Estimates, from a fitted model

Columns: ML-estimated energy gap [eV]; ML-estimated volume per atom [Å³]; ML-estimated enthalpy of formation from the elements [eV/atom]
Sr2SnHg5S9: 2.14 24 -0.81
CsPbI2.85Br0.15: 1.81 46 -1.08
Cs2TlSbSe4 (Fddd): 1.67 36 -0.77
Ca3Be2O5 (P21/c): 6.79 11.8 -3.21
RuTe0.1S1.86: 1.30 15.2 -0.67
Ag0.05Cu0.95In5Te8: 0.76 33 -0.38
LiI0.97V0.03O3 (P63): 3.84 13.4 -1.10
K6BiTe4Br: 1.54 39 -1.13
LaAs0.6P0.4 (F-43m): 0.41 28 -1.71
CsAuCl4: 2.43 31 -1.09
Nd1.98Eu0.02O2S: 4.38 18.4 -3.60
Ag2.88Cu0.12AsSe3 (R3c): 1.77 23 -0.14
Hg3K2S8Si2: 2.87 25 -0.79
Li2Pd(BrO3)6: 2.43 14.1 -0.31
Na2NiSnSe4 (I-4): 1.12 25 -0.71
BiBr0.61Cl0.39O: 2.83 19.8 -1.28